Crystal & Symmetry & Method & Remark & κ_ph,min [W m-1 K-1] \\
\hline
tetragonal Sr-La-Y-Pd compound Sr₅La₃Y₂Pd₃₀ & I-42m & ML-r²SCAN & probably metallic, and in good metals electrons carry most of the heat & 0.638 \\
monoclinic mercury bismuth antimonide HgBiSb & P2₁/m & ML-r2SCAN+rVV10 & probably metallic, and in good metals electrons carry most of the heat & 0.234 \\
tetragonal Bi₂OSe₂ & P4/nmm & ML-r2SCAN+rVV10 & - & 0.457 \\
Ti22Ta2O49 & Pmm2 & ML-r²SCAN & - & 1.68 \\
orthorhombic calcium zirconium titanium nitride Ca₃Zr₁₂Ti₂N₁₆ & Fmmm & ML-r²SCAN & probably metallic, and in good metals electrons carry most of the heat & 1.90 \\
Mg2Sc2Sr & Immm & ML-r²SCAN & probably metallic, and in good metals electrons carry most of the heat & 0.591 \\
hexagonal lanthanum gold arsenide LaAuAs & P6₃mc & ML-r²SCAN & probably metallic, and in good metals electrons carry most of the heat & 0.529 \\
monoclinic Li₃Ti(AsO₄)₄ & Pm & ML-r²SCAN & - & 1.03 \\
monoclinic BaGe₂F₆ & C2/c & ML-r²SCAN & - & 0.498 \\
orthorhombic potassium rubidium aluminum antimonide K₃Rb₂Al₅Sb₂₀ & Pnma & ML-r²SCAN & - & 0.346 \\
tetragonal K₆Na₃La₆Zn₃Co₄Pt₈ & P-4m2 & ML-r²SCAN & probably metallic, and in good metals electrons carry most of the heat & 0.361 \\
hexagonal Ba₃Mg₃PdCuAg & P-6 & ML-r²SCAN & probably metallic, and in good metals electrons carry most of the heat & 0.356 \\